langasite-type Sr3Ga3NbSi2O14 by ML-r2SCAN => bulk modulus 106 GPa
Ba3AlO (Pm-3m) by ML-r2SCAN+rVV10 => bulk modulus 35.5 GPa
Na2InBO4 (Ama2) by ML-r2SCAN => bulk modulus 77 GPa
Ta6Ti4Ni6O23 (R3) by ML-r2SCAN+U => bulk modulus 193 GPa
CrGeRuO6 (P42nm) by ML-r2SCAN+U => bulk modulus 242 GPa
P15Zn4In (P4/mmm) by ML-r2SCAN => bulk modulus 76 GPa
CaV3Sb4 (Fmmm) by ML-r2SCAN => bulk modulus 61 GPa
Gd3Co6AsRu6W5 (P4/mbm) by ML-r2SCAN => bulk modulus 202 GPa
Na2Mo4O13 (P6_3) by ML-r2SCAN+U => bulk modulus 53 GPa
Rb3Ag4Ge2 (C2/m) by ML-r2SCAN => bulk modulus 25.9 GPa
Sc3Zn3AsP2S3 (P3m1) by ML-r2SCAN+rVV10 => bulk modulus 86 GPa
Sc2Co2Ir (C2/c) by ML-r2SCAN => bulk modulus 137 GPa
HgAl4P4Se (R3m) by ML-r2SCAN+rVV10 => bulk modulus 82 GPa
Hf3Ti2Zn3 (Immm) by ML-r2SCAN => bulk modulus 118 GPa
LaVH6 (R-3) by ML-r2SCAN+U => bulk modulus 63 GPa
Pb15Zr16PuO48 (R3m) by ML-r2SCAN => bulk modulus 114 GPa
RbLa2AlSe5 (I4/mcm) by ML-r2SCAN => bulk modulus 44.5 GPa
CdNiSe2 (I-42d) by ML-r2SCAN+rVV10 => bulk modulus 65 GPa
Sr3Be2ZnGe6N12 (P21) by ML-r2SCAN => bulk modulus 145 GPa
CaMg6Si4 (P4mm) by ML-r2SCAN => bulk modulus 57 GPa
Ti4CoIr (C2/m) by ML-r2SCAN => bulk modulus 167 GPa
Sr7Y6Ni4Ge12Ir3 (P2/c) by ML-r2SCAN => bulk modulus 69 GPa
Rb2Cd2O3 (P21/c) by ML-r2SCAN+rVV10 => bulk modulus 56 GPa
BaBe3GeN4 (Cm) by ML-r2SCAN => bulk modulus 152 GPa
Ba4Ti4WN9 (C2) by ML-r2SCAN => bulk modulus 110 GPa
BeMn3O7 (R-3) by ML-r2SCAN+U+rVV10 => bulk modulus 120 GPa
SnW7S16 (Cm) by ML-r2SCAN+D4 => bulk modulus 48.0 GPa
TaMn4Ga (Fmm2) by ML-r2SCAN => bulk modulus 102 GPa
Pd6Cu4Rh6B (Im-3m) by ML-r2SCAN => bulk modulus 203 GPa
Sr3IrC4 (P1) by ML-r2SCAN => bulk modulus 62 GPa
PbNi37O38 (R-3) by ML-r2SCAN+U => bulk modulus 210 GPa
Ta3Mn3CoMo (Cmmm) by ML-r2SCAN => bulk modulus 244 GPa